A fitted model's guesses for possibly hypothetical materials

monolayer GeSe on Pd(111) was studied in ML-r2SCAN+rVV10 with HSE06 band edges (remark: this method failed a lab check), where its electron barrier equals 0.91 eV. Within ML-r2SCAN, Mo2S3 in contact with Si(111) is found to have an interface energy of 0.60 J/m². Within ML-r2SCAN+rVV10, La2Te3 [Pnma] is found to have a shear modulus of 26.2 GPa. Within ML-r2SCAN with HSE06 band edges, In on Cd's site in Cu2CdSiSeS3 [Cm] (remark: further charges may be stable) is found to have a transition level above valence band (+1/0) of 1.63 eV. The (20-1) face of Ag2ZrTe3 [C2/m] (from the bulk band edges) was studied in ML-HSE06, where its ionization energy equals 5.18 eV. 1L-PdS2 contacted by Co(10-10) was studied in ML-r2SCAN+rVV10 with HSE06 band edges (remark: this method failed a lab check), where its electron barrier equals 0.88 eV. K3Sb4O10(BO3) [P-1] was studied in ML-r2SCAN, where its mean electron mass equals 0.47 m_e. Within ML-r2SCAN, Ba2PtSi [P2_1/m] is found to have a plasma frequency of 1.72 eV.